Surrogate-model predictions

According to ML-predicted r2SCAN+rVV10, cubic RuAl(100)/hexagonal NbB2(0001) has a work of separation of 6.08 J/m^2.
According to ML-predicted r2SCAN+rVV10, Fm-3m LuS(100) on Fd-3m LaRu2(110) has a work of separation of 2.62 J/m^2.
According to ML-predicted r2SCAN+rVV10, tetragonal CoSn2(101)/triclinic HfZrO4(101) [baddeleyite (-101)] (remark: this method failed a lab check: work of separation) has a work of separation of 0.68 J/m^2.
At the ML-predicted r2SCAN+rVV10 level, Pt(001) on C-ended W2C(110) (ζ-Fe2N structure) (remark: this method has passed no lab check, and failed one on pairs that react) shows a work of separation of 3.95 J/m^2.
According to ML-predicted r2SCAN+rVV10, fluorite-type PrH2(111)/rock-salt LiI(110) (remark: this method failed a lab check: work of separation) has a work of separation of 0.4 J/m^2.
At the ML-predicted r2SCAN+rVV10 level, tetragonal Ni3P(110)/C15 PrMg2(110) shows a work of separation of 2.79 J/m^2.
According to ML-predicted r2SCAN+rVV10, olivine-type BeAl2O4(101) with a Li(110) overlayer (remark: this method failed a lab check: a work of adhesion's change between two substrates) has a work of separation of 1.67 J/m^2.
According to ML-predicted r2SCAN+rVV10, hexagonal ScTe(10-10)/orthorhombic RuAs2(010) (remark: this method failed a lab check: work of separation) has a work of separation of 0.9 J/m^2.
At the ML-predicted r2SCAN+rVV10 level, hexagonal V2AlC(0001)/tetragonal Ta2B(101) shows a work of separation of 4.9 J/m^2.
According to ML-predicted r2SCAN+rVV10, P63/mmc Zr3Al3C5(0001) on Pm-3m Pd3Sn(111) has a work of separation of 3.24 J/m^2.
At the ML-predicted r2SCAN+rVV10 level, hexagonal WC(10-10)/tetragonal Ba2Nb5O9(001) shows a work of separation of 2.79 J/m^2.
According to ML-predicted r2SCAN+rVV10, P4/mmm MnAl(001) on Pnma CaTiO3(010) (remark: this method failed a lab check: work of separation) has a work of separation of 2.43 J/m^2.
According to ML-predicted r2SCAN+rVV10, orthorhombic SrRuO3(010)/D03 LaMg3(110) has a work of separation of 3.5 J/m^2.
At the ML-predicted r2SCAN+rVV10 level, Fd-3m LaRu2(111) on P-3m1 MgI2(0001) (remark: this method failed a lab check: work of separation) shows a work of separation of 0.48 J/m^2.
According to ML-predicted r2SCAN+rVV10, NaCl-type ThGe(100)/bcc W(110) has a work of separation of 3.38 J/m^2.
According to ML-predicted r2SCAN+rVV10, cubic Fe3O4(110)/hexagonal MoC(10-10) has a work of separation of 3.04 J/m^2.
According to ML-predicted r2SCAN+rVV10, orthorhombic SrZnO2(001)/rhombohedral YOF(0001) has a work of separation of 1.48 J/m^2.
At the ML-predicted r2SCAN+rVV10 level, Fm-3m CdO(100) on P2/c MgWO4(010) shows a work of separation of 1.03 J/m^2.
At the ML-predicted r2SCAN+rVV10 level, hexagonal Zr(10-11)/bcc W(100) shows a work of separation of 5.76 J/m^2.
According to ML-predicted r2SCAN+rVV10, Cu3Au-type PaIr3(111)/cubic BaZrO3(100) (remark: this method failed a lab check: work of separation) has a work of separation of 1.93 J/m^2.
At the ML-predicted r2SCAN+rVV10 level, orthorhombic RuSb2(110)/cubic KMgF3(110) shows a work of separation of 0.36 J/m^2.
According to ML-predicted r2SCAN+rVV10, monoclinic MoO2(100)/tetragonal LaCuOSe(100) (remark: this method failed a lab check: work of separation) has a work of separation of 1.08 J/m^2.
According to ML-predicted r2SCAN+rVV10, trigonal CaSb2O6(10-12)/rhombohedral LaAlO3(01-12) has a work of separation of 1.75 J/m^2.
According to ML-predicted r2SCAN+rVV10, P6222 NbSi2(10-11) on P63mc CdSe(11-20) (remark: this method failed a lab check: work of separation) has a work of separation of 1.15 J/m^2.